Estimates, from a fitted model

ML-estimated band gap [eV]
Sc0.1Ga1.9O3 | 5.1
Cs2Y2HfS6 | 2.6
PbTe0.83Se0.17 | 0.24
Kr0.85Os0.15 | 6.6
Rb4Ge(AsSe3)4 | 1.6
CH6BiF4N3 | 4.1
Y4PdSe6O | 1.0
Ba0.7Sr0.3CO3 | 6.3
SrMo4O13 | 2.8
Sb2S0.03O2.97 | 3.3
Ag2Hg0.9Pb0.1I4 | 2.2
P21/c ZnSO5K2 | 5.9
CsNd8.96Gd0.04Hg4Se18 | 1.6
Rb2Pd0.92Pt0.08C2 | 2.6
PbTe0.55Se0.35S0.09O0.01 | 0.32
KSnP | 1.1